| crystal | space group | case | functional | remark | acceptor level (0/−) above Ev [eV] |
|---|---|---|---|---|---|
| Sr2NF | I41/amd, no. 141 | Na_Sr | ML-DD-RSH-CAM | further charges may be stable | 1.14 |
| Ca2Ge | Pnma, no. 62 | Li_Ca | ML-r²SCAN with HSE06 band edges | further charges may be stable | 0.00 |
| BiPbO2Br | Cmcm, no. 63 | O_i | ML-HSE06 | further charges may be stable | 1.42 |
| Fe6As4O15 | P-1, no. 2 | W_Fe | ML-HSE06 | further charges may be stable | 2.46 |
| Li4CaAlBN2O3 | Pmna | B on Li's site | ML-r²SCAN with HSE06 band edges | further charges may be stable | 4.18 |
| BeAgN | P21/c, no. 14 | Vac_N | ML-HSE06 | further charges may be stable | 1.88 |
| InGa7As8 | F-43m | N on As's site | ML-r²SCAN with HSE06 band edges | further charges may be stable | 1.28 |
| ordered GaAs0.5P0.5 | R3m, no. 160 | P_Ga | ML-HSE06 | further charges may be stable | 1.76 |
| AlZnP3 | Pnn2, no. 34 | Se_P | ML-r²SCAN+rVV10 with HSE06 band edges | further charges may be stable | 1.76 |
| ScNaO2 | R-3m, no. 166 | O_i | ML-HSE06 | further charges may be stable | 3.40 |
| CuP2Se | Pbca, no. 61 | Sn_Se | ML-HSE06 | further charges may be stable | 0.82 |
| GaAgS2 | I-42d, no. 122 | Vac_S | ML-DD-RSH-CAM | further charges may be stable | 2.27 |